Surrogate-model predictions

We ran surrogate HSE06 on interstitial C next to interstitial Li in wurtzite GaN [P63mc] and found that its binding energy, neutral complex from neutral partners is 1.49 eV.

When Se on the Si sublattice with Sb on the Si sublattice as its nearest neighbour in Si-I is calculated with ML-predicted HSE06, the complex binding energy, Sb_Si(+1) + Se_Si(+1) → Sb_Si–Se_Si(+2) is -0.23 eV.

When substitutional Al on the Si sublattice paired with Sc on the C site in 4H-SiC is calculated with estimated HSE06, the binding energy of the pair in charge state +1 is 1.52 eV.

We ran ML-predicted HSE06 on a Ga vacancy beside a Se atom occupying an As site in CuAu-I ordered InGaAs2 [P-4m2] (an ordered alloy) and found that its binding energy for all-neutral constituents is 1.46 eV.

We ran estimated HSE06 on Br replacing an O atom paired with S on the O site in anatase TiO2 [I41/amd] and found that its binding energy of the +5 complex is -0.12 eV.

We ran ML-predicted hybrid DFT (HSE06) on a substitutional Se impurity at the O site neighboring vanadium in an interstitial position in monoclinic zirconia [P21/c, No. 14] and found that its binding energy (positive if they attract) (between neutral defects) is 0.4 eV.

We ran estimated HSE06 on the 1NN complex of one Al atom in place of a host B atom with As occupying one B site in BN [F-43m] and found that its binding energy (positive if they attract) (Al_B(0) + As_B(0) → Al_B–As_B(0)) is 0.2 eV.

When Sb on the W sublattice and one N atom in place of a host S atom side by side in bulk 2H-WS2 is calculated with ML-predicted HSE06, the stabilization energy of the pair in N_S(0) + Sb_W(-1) + h⁺ → N_S–Sb_W(0) is 0.34 eV.